Learned estimates of DFT results:

ML-r2SCAN meta-GGA run on RhLaSr₃O₆ [No. 167], at 300 K finished: lattice thermal conductivity κ_l in the absence of isotopic disorder = 3.9 W m-1 K-1
ML-r²SCAN+rVV10 with HSE06 band edges run on ZrTe₃(001) on a KZnF₃(100) substrate (remark: this method failed a lab check) finished: n-type SBH = 3.82 eV
ML-r²SCAN with HSE06 band edges run on CoGa₃ on a CdSe(0001) substrate (remark: this method failed a lab check) finished: n-type SBH = -0.16 eV
ML-r2SCAN meta-GGA run on C13H10INO4 [P-1], (012) surface finished: surface energy = 0.07 J/m^2